Sc4Bi4Te3WO24 [P-1] / ML-r²SCAN / electronic dielectric permittivity ε$_{el}$ (r2SCAN meta-GGA) 4.9
Hf3O3N2 [Cmcm] / ML-r²SCAN / ε$_∞$ 5.1
MnSr$_2$Te$_3$ [No. 62] / ML-r2SCAN+rVV10 and HSE06 / ε$_∞$ 6.2
SnSb2O6 [P63/m] / ML-HSE06 / ε$_∞$ 4.1
YAlN2 [P-4m2] / ML-r²SCAN / electronic dielectric permittivity ε$_{el}$ (r2SCAN meta-GGA) 5.6
NbOI$_3$ (niobium oxytriiodide) [No. 5] / ML-HSE06 / ε$_∞$ 5.9
MgSi$_2$O$_5$ [No. 63] / ML-HSE06 / ε$_∞$ 2.7
Ga$_2$ScN$_3$ [No. 5] / ML-r²SCAN / electronic dielectric permittivity ε$_{el}$ (r2SCAN meta-GGA) 5.9
BS (boron monosulfide) [No. 194] / ML-r²SCAN / electronic dielectric permittivity ε$_{el}$ (r2SCAN meta-GGA) 5.8
LuSeO$_4$ [No. 15] / ML-PBEsol+U / ε$_∞$ 4.1
RbCuTe2 [P21/c] / ML-HSE06 / ε$_∞$ 8
CaDy2Te4 [P2/m] / ML-HSE06 / ε$_∞$ 7.1
BaBi4O8 [P-1] / ML-r²SCAN / electronic dielectric permittivity ε$_{el}$ (r2SCAN meta-GGA) 5.3
TiMg$_3$O$_5$ [No. 12] / ML-HSE06 / ε$_∞$ 3.5
LiGaHf2N4 [I-4] / ML-r²SCAN / electronic dielectric permittivity ε$_{el}$ (r2SCAN meta-GGA) 5.8
RuMgF$_6$ [No. 2] / ML-r²SCAN / ε$_∞$ 2.6
NiSnB$_2$O$_6$ [No. 148] / ML-r2SCAN+U and HSE06 / ε$_∞$ 3.4
Li2MgO4 [I41/a] / ML-HSE06 / ε$_∞$ 2.8
SrAu2S4 [I41/a] / ML-r2SCANh / ε$_∞$ 7.8
VNaS$_2$ [No. 166] / ML-r2SCAN+U and HSE06 / ε$_∞$ 6.4
HgSbI [No. 19] / ML-r2SCAN and r2SCAN+rVV10 / ε$_∞$ 9
CrWSi$_4$ [No. 181] / ML-r²SCAN / ε$_∞$ 26
Ba5Au2O8 [I4/mmm] / ML-HSE06 / ε$_∞$ 4.2
Ru$_3$Mn$_4$Sr$_{12}$Li$_2$O$_{27}$ [No. 143] / ML-HSE06 / ε$_∞$ 4.7